Rough figures, taken from calculations and perturbed at random.

Evaluating the hole barrier from the bottom layer into the top layer for 1L-LaOCl/1L-WSSe (remark: this method failed a lab check: barrier for holes) with approximate r2SCAN+rVV10 with HSE06 band edges gives 2.67 eV.
Note on 1L-PtSeTe/1L-W0.5Mo0.5Se2 (remark: this method failed a lab check: barrier for holes): hole barrier from the bottom layer into the top layer with approximate r2SCAN+rVV10 with HSE06 band edges is about -0.36 eV.
Using approximate r2SCAN+rVV10 with HSE06 band edges, we find that the hole barrier from the bottom layer into the top layer for 1L-W0.25Mo0.75S2/1L-ZrS2 (remark: this method failed a lab check: barrier for holes) is -0.56 eV.
Approximate r2SCAN+rVV10 with HSE06 band edges predicts the hole barrier from the bottom layer into the top layer for 1L-SnS/1L-WSTe (remark: this method failed a lab check: barrier for holes) to be about -0.07 eV.
With the approximate r2SCAN+rVV10 with HSE06 band edges functional, the hole barrier from the bottom layer into the top layer for BiTeCl on SnS2 (remark: this method failed a lab check: barrier for holes) works out to -0.4 eV.
For 1L-WSeS/1L-WSeTe (remark: this method failed a lab check: barrier for holes), the hole barrier from the bottom layer into the top layer at the approximate r2SCAN+rVV10 with HSE06 band edges level of theory is about 1.09 eV.
The approximate r2SCAN+rVV10 with HSE06 band edges functional places the hole barrier from the bottom layer into the top layer for 1L-SnS/1L-GeS (remark: this method failed a lab check: barrier for holes) at -0.2 eV.
